Q: What does ML-r2SCAN give for Ba2Au3 [Cmcm]?
A: The estimated band gap Eg is 0.00 eV.

Task: estimate the ML-r²SCAN+rVV10 result for Sc6ReSb2 [P-62m].
Answer: ΔEf -0.68 eV per atom

Task: estimate the ML-r²SCAN+rVV10 with HSE06 band edges result for the MgS(100)/RuAl2(101) heterojunction.
Answer: valence-band offset (MgS minus RuAl2) -2.85 eV

Task: estimate the ML-r²SCAN with HSE06 band edges result for PtSn/Si(111), with Ba segregated at the interface (remark: this method failed a lab check).
Answer: electron Schottky barrier 0.64 eV

Task: estimate the ML-HSE06 result for cubic NiAu2Ge [#225].
Answer: estimated band gap Eg 0.00 eV

Task: estimate the ML-HSE06 result for monoclinic K3Ti2SbO12 [#5].
Answer: estimated band gap Eg 4.33 eV

Q: What does ML-HSE06+SOC give for the junction between InAlP (87.5% In) and ZnCdS (68.75% Zn), (110) orientation, at the in-plane lattice constant of InP (remark: this method failed a lab check)?
A: The valence-band offset (In0.875Al0.125P minus Zn0.6875Cd0.3125S) is 0.65 eV.

Q: What does ML-HSE06 give for N on P's site in CoP3 [Im-3] (remark: further charges may be stable)?
A: The acceptor level (0/-) above Ev is 0.17 eV.

Q: What does ML-r²SCAN+rVV10 with HSE06 band edges give for indium incorporated on the cadmium sublattice (In_Cd) in monoclinic ZnCdSe2 [#8] (at the defect's most favorable μ limit) (remark: further charges may be stable)?
A: The defect formation energy E^f for a mid-gap Fermi level is -0.28 eV.

Task: estimate the ML-r2SCAN result for the (10-17) face of rhombohedral WLa6O12 [#148].
Answer: specific surface energy 0.77 J m⁻²

Task: estimate the ML-r²SCAN+U and HSE06 result for trigonal CoNi2CsO6 [#162].
Answer: high-frequency dielectric constant 5.48

Task: estimate the ML-r²SCAN with HSE06 band edges result for VN/AlN(0001) (remark: this method failed a lab check).
Answer: electron Schottky barrier 3.09 eV

Q: What does ML-r²SCAN+rVV10 give for AgNb6Te6Se2 [P-3]?
A: The rigidity modulus is 46.6 GPa.

Q: What does an ML model of the study of a defect (r²SCAN, against HSE06's band edges) give for the hydrogen interstitial (H_i) in orthorhombic SnTiO4 [#65] (remark: further charges may be stable)?
A: The ΔHf of the defect at EF = E_VBM + Eg/2 in its most favorable growth limit is -0.37 eV.

Q: What does ML-r²SCAN+rVV10 give for rhombohedral Sn2Na2Br3Cl3 [#146]?
A: The effective mass of a hole (m*h) is 1.25 m0.

Task: estimate the ML-r2SCAN result for CdSi7Ni7C7 [P21/m].
Answer: plasma frequency ωp 2.50 eV

Q: What does an ML model of the study of a defect (r²SCAN+rVV10, against HSE06's band edges, with one trapped carrier's self-interaction removed) give for P on O's site in HfZr3Sn4O12 [P1] (remark: further charges may be stable)?
A: The ΔHf of the defect at EF = E_VBM + Eg/2 in its most favorable growth limit is 3.36 eV.

Q: What does an ML model of a dielectric-dependent hybrid+SOC give for SrZrO3/LaInO3 on BiScO3(001) (remark: this method failed a lab check)?
A: The conduction-band offset (LaInO3 minus SrZrO3) is -0.33 eV.

Task: estimate the ML-r²SCAN+rVV10 result for indium gallium silicon oxide glass (In0.44Ga0.35Si0.21O1.605) (remark: a learned potential made the glass).
Answer: Young's modulus (Y) 98 GPa

Q: What does ML-r2SCAN give for orthorhombic BaGe2O4 [#61]?
A: The static dielectric constant ε0 is 9.6.

Task: estimate the ML-HSE06 result for the (110) surface of Mg2TaN3 [Cmc21] (from the bulk band edges).
Answer: ionization energy 5.28 eV

Task: estimate the ML-r²SCAN+rVV10 result for Hf-Sr-O glass (cation ratio Hf:Sr = 96:4) (remark: a learned potential made the glass).
Answer: per-atom formation energy -3.73 eV per atom

Q: What does ML-r2SCAN give for cubic CdNi4Dy [#216]?
A: The plasma frequency ωp is 3.48 eV.

Task: estimate the ML-r²SCAN and r²SCAN+rVV10 result for monoclinic Sr2P7Cl [#15].
Answer: high-frequency dielectric constant 6.08

Q: What does ML-r2SCAN give for BiAs [P63mc]?
A: The compression modulus is 31.3 GPa.

Task: estimate the ML-r²SCAN+rVV10 result for the (1 0 -1) face of monoclinic Y3Ti2Te [#8].
Answer: specific surface energy 1.07 J m⁻²

Task: estimate the ML-PBEsol result for tetragonal Al4CuRh [#123].
Answer: electron-phonon resistivity at 300 K 7.9 uOhm cm

Task: estimate the ML-r²SCAN+rVV10 result for a CoSi2(110) contact to ML SnO.
Answer: unrelaxed work of separation W_sep 1.43 J m⁻²

Q: What does ML-r²SCAN+rVV10 give for cubic GaCsF3 [#225] (remark: without LO-TO splitting)?
A: The ω_max(Γ) is 503 cm⁻¹.

Q: What does ML-r2SCAN give for Ac2Pt4Ge [P21/m]?
A: The mean linear CTE at 300 K is 11.2 ×10⁻⁶ K⁻¹.

Task: estimate the ML-r²SCAN+rVV10 result for SiO2(001) (P41212) covered by Cu2SnTe3(010) (remark: this method failed a lab check).
Answer: work of separation W_sep 0.94 J m⁻²

Task: estimate the ML-r2SCAN result for rhombohedral Ga2Co5Mn [#166].
Answer: rigidity modulus 97 GPa